orthorhombic Ca3Lu2Ge5 in Pnma, #62
functional: ML-r²SCAN
formation energy: -0.78 eV per atom